Rough figures, taken from calculations and perturbed at random

1. corundum (Al2O3), magnesium atom occupying an aluminum lattice site (Mg_Al): approximate HSE06 transition level above valence band (+1/0) -0.03 eV
2. monoclinic HfO2, sulfur atom occupying an oxygen lattice site complexed with an aluminum atom occupying a hafnium lattice site (S_O–Al_Hf): approximate HSE06 (remark: Al_Hf–S_O(+7) has rearranged away from the named sites; the host may rearrange around Al_Hf–S_O(+7); Al_Hf–S_O(+7) may not be converged; the host may rearrange around Al_Hf–S_O(+5); Al_Hf–S_O(+5) may not be converged; a level of Al_Hf–S_O may be missing) transition level above valence band (+7/+5) 0.72 eV
3. monoclinic ZrO2 (P21/c, monoclinic), gallium atom occupying a zirconium lattice site complexed with a carbon atom occupying an oxygen lattice site (Ga_Zr–C_O): approximate HSE06 transition level above valence band (+1/-3) 3.44 eV
4. GaN, sulfur atom occupying a nitrogen lattice site complexed with an oxygen atom occupying a nitrogen lattice site (S_N–O_N): approximate HSE06 binding energy (positive if they attract) (O_N(+1) + S_N(+1) → O_N–S_N(+2)) -0.45 eV